Values estimated by a neural network for real and hypothetical materials (not calculations).

ML-rev-vdW-DF2 run on BaSr2Bi3B3S12 [Cm] finished: ΔH_f = -1.0 eV/atom
ML-r²SCAN run on ScWMoB6 [P3m1] finished: shear modulus of elasticity = 233 GPa
ML-r²SCAN+rVV10 run on Pb(110)/monolayer PbI₂ contact finished: unrelaxed separation energy per unit area = 0.2 J m-2
ML-r²SCAN run on (103) N₄NiSc₆ surface [I4/mmm] finished: work function = 2.8 eV